Q: What does ML-r²SCAN+U give for AlWO₄ (P-42₁m)?
A: The shear modulus is 135 GPa.